A fitted model's guesses (not simulated directly)

ML-DD-r2SCANH with spin-orbit coupling predicts that TlPaO<sub>3</sub> (space group Pm-3m, no. 221) has an estimated band gap of 4.16 eV.
ML-HSE predicts that K(NH3)2Br (space group C2/c) has an estimated band gap of 5.46 eV.
ML-HSE gives C<sub>8</sub>H<sub>10</sub>Ni<sub>2</sub>S<sub>2</sub> (space group P2<sub>1</sub>, no. 4) an estimated band gap of 2.79 eV.
ML-HSE gives C4H3BrN2 (space group P21/c) an estimated band gap of 4.08 eV.
ML-HSE predicts that YMgAlB<sub>6</sub> (space group Pmma, no. 51) has an estimated band gap of 0.00 eV.
ML-HSE gives MgBa<sub>7</sub>In<sub>8</sub>P<sub>8</sub>S<sub>8</sub> (space group P1, no. 1) an estimated band gap of 1.99 eV.
ML-HSE gives GdAs3O6 (space group R-3m) an estimated band gap of 4.77 eV.
ML-HSE gives LaTa<sub>4</sub>O<sub>12</sub> (space group Im-3m, no. 229) an estimated band gap of 0.00 eV.
ML-GW (G0W0 from r2SCAN) predicts that NaSr6Ga6TaO18 (space group R-3) has an estimated band gap of 5.92 eV.
ML-HSE predicts that GaNbO<sub>4</sub> (space group I-4, no. 82) has an estimated band gap of 6.22 eV.
ML-HSE predicts that Fr2NaHoF6 (space group Fm-3m) (remark: 4f levels left out) has an estimated band gap of 8.65 eV.
ML-HSE predicts that Cs<sub>3</sub>YbTa<sub>2</sub>O<sub>9</sub> (space group P-3m1, no. 164) has an estimated band gap of 0.66 eV.